Surrogate-model predictions:

| compound | space group | functional | remark | result |
|---|---|---|---|---|
| Y–Ti–Sc–O glass (23.9 at.% Y, 10.6 at.% Ti, 3.4 at.% Sc and 62.1 at.% O) | - | ML-r2SCAN+rVV10 | a learned potential made the glass | density 4.79 g/cm³ |
| CsY2Te2C9 | I41/a, No. 88 | ML-r²SCAN | - | resistivity at 300 K 17.3 μΩ cm |
| LaScO3/PbZr0.5Hf0.5O3 on GdScO3(001) | - | an ML model of a dielectric-dependent hybrid+SOC | this method failed a lab check | hole barrier from the first layer into the second -0.71 eV |
| monolayer HfSe2 on V(110) | - | ML-r2SCAN+rVV10 | - | unrelaxed work of separation 2.11 J/m² |